P<sub>2</sub>Pd<sub>8</sub>Sn in C2/m, No. 12 was studied in ML-r²SCAN, where its shear elastic modulus equals 37 GPa.

Within ML-r2SCAN+U, AlF<sub>6</sub>LiV in P-31c, No. 163 is found to have a shear elastic modulus of 46 GPa.